These calculated values have been blurred a little, so none is exact

Task: estimate the approximate HSE06 result for a complex of F substituting for O and La at a site normally held by Zr at nearest-neighbour separation in HfZrO4 [Pc] (an ordered alloy) (remark: F_O–La_Zr(-2) has rearranged away from the named sites; the host may rearrange around F_O–La_Zr(-2)).
Answer: 0/-2 level, VBM-referenced 4.97 eV

Q: What does approximate HSE06 give for Be replacing a C atom next to a Be atom occupying a C site in diamond?
A: The energy of the +1/0 transition above the valence band top is 0.32 eV.